Estimates from a network trained on simulations for materials that may not exist (not first-principles results):

Calculations on hexagonal NbN(10-10) grown on CaCO3(0001) with ML-r2SCAN+rVV10 yield a d_min (film–substrate) of 2.33 angstrom.
With ML-r2SCAN+rVV10, we obtain for Ta(111) grown on Ba2BiSbO6(11-20) a d_min (film–substrate) of 1.92 angstrom.